Values estimated by a neural network for possibly hypothetical materials (not simulated directly).

According to ML-r2SCAN+rVV10 with HSE06 band edges, Al5C3N(0001) with a lithium chloride (100) overlayer has a VBM of LiCl relative to Al5C3N of -3.15 eV.
According to ML-r2SCAN+rVV10, the BaGdAgS3 (023) surface [Cmcm] has a valence band maximum below the vacuum level of 4.73 eV.
According to ML-HSE06, Ag3LaSe2S2 [Cmm2] has an ion-clamped dielectric constant of 7.76.
According to ML-r2SCAN, Cs2SrNb2O7 [I4/mmm] has a hole effective mass of 3.5 mₑ.
According to ML-r2SCAN, the ScPt3/germanium(100) interface has an interface energy of 0.37 J m⁻².
At the ML-r2SCAN level, a neutral Hg vacancy (V(Hg)) in HgIrO3 [Pnma] (Hg-rich) shows an energy of formation of 1.38 eV.
According to ML-r2SCAN, the GaF3 (11-20) surface [R-3c] (from the bulk band edges) has a valence band maximum below the vacuum level of 11.70 eV.
At the ML-r2SCAN+rVV10 with HSE06 band edges level, monolayer α-In2Se3 (octahedral In down) on Cd(0001) (remark: this method failed a lab check) shows a ΦBn of -0.57 eV.
According to ML-r2SCAN+rVV10, non-crystalline gallium-germanium-tellurium (27 at.% Ga, 17 at.% Ge and 56 at.% Te) (remark: a learned potential made the glass) has a formation energy of -0.17 eV per atom.
At the ML-r2SCAN+U and HSE06 level, ZnFeInO4 [Imma] shows a static k value of 13.1.
According to ML-r2SCAN+rVV10, AgTcCl5 [P-1] has a hole effective mass of 3.11 mₑ.
According to ML-r2SCAN+rVV10, non-crystalline SiB0.143C0.19N0.254 (ρ = 2.537 g/cm³) (remark: a learned potential made the glass) has a formation energy of -0.05 eV per atom.
At the ML-r2SCAN+rVV10 level, Ba2SrLaTe4 [P2/m] shows an estimated Eg of 0.00 eV.
At the ML-HSE06 level, Se on Br's site in Na6CdBr8 [Fm-3m] (remark: further charges may be stable) shows an E(−/0) - E_VBM of 2.01 eV.
At the ML-HSE06 level, the Be2TeO5 (131) surface [C2/c] (from the bulk band edges) shows a valence band maximum below the vacuum level of 9.03 eV.
At the ML-r2SCAN with HSE06 band edges level, an O vacancy (V(O)) in Lu3Zr3ScO12 [P-1] (in the growth that favours it most) (remark: further charges may be stable) shows a defect formation energy E^f for a mid-gap Fermi level of -1.05 eV.